Estimates, from a fitted model

For each compound: ML-estimated band gap [eV]; ML-estimated elastic modulus [GPa]; ML-estimated energy of formation [eV/atom]
Zn$_{1.08}$Mn$_{1.92}$O$_{4}$ 2.1, 170, -2.01
MgPdTeO$_{6}$ 2.0, 190, -1.39
La0.94Nd0.06SbSe2O 1.0, 65, -1.79
MoCu$_{2}$Se$_{4}$ 1.3, 43, -0.37
Ba$_{5}$Ce$_{0.1}$Er$_{7.9}$Mg$_{4}$O$_{21}$ 5.2, 180, -3.53
Li$_{9}$O$_{3}$As 3.4, 110, -1.63
Y$_{4}$GaBiS$_{9}$ 2.0, 80, -1.75
Na$_{0.2}$K$_{0.8}$Ag$_{2}$PS$_{4}$ 2.9, 38, -0.59
Ba$_{0.3}$Pb$_{2.7}$O$_{4}$ 2.0, 70, -1.27
Na$_{2}$AgBr$_{2}$I 3.3, 24, -1.26
Zn0.7Hg0.3Se 1.3, 63, -0.65
K0.03Rb0.97ScS2 3.2, 80, -2.01
Cs2Sn0.95In0.08I5.92 1.2, 13, -1.07
P4Rh 0.43, 240, -0.55
Ba2SnSO6 4.1, 100, -2.43
Te$_{0.4}$Ir$_{0.6}$O$_{2}$ 1.4, 180, -0.96
BAs$_{3}$S$_{2}$O$_{11}$ 5.0, 40, -1.46
CaZn5As4 0.9, 80, -0.50
Li2SiSe3 3.2, 35, -1.03
Cu$_{0.61}$Al$_{2.1922}$Sc$_{0.0678}$O$_{4}$ 3.3, 270, -3.03
Fe$_{2}$Mo(PbO$_{2}$)$_{6}$ 2.3, 59, -1.47
Mg2SiS4 4.3, 80, -1.37
RhRu2TbBa6O13 1.0, 120, -2.54
BaNi$_{2}$N$_{2}$ 0.8, 120, -0.42
CsDyHgS$_{3}$ 3.1, 46, -1.48
Rb$_{2}$NaInCl$_{6}$ 4.6, 28, -1.95
NaGeCeS$_{4}$ 2.5, 47, -1.47
B$_{0.25}$P$_{0.75}$ 1.1, 150, -0.26
K$_{3}$La$_{0.99}$Sm$_{0.01}$P$_{2}$O$_{8}$ 7.6, 73, -2.94
GeTe$_{0.85}$O$_{0.15}$ 0.64, 47, -0.28
Nb$_{1.99}$P$_{0.01}$O$_{5}$ 3.3, 160, -2.81
CdIn2Se0.06S3.94 (Fd-3m) 2.3, 65, -0.79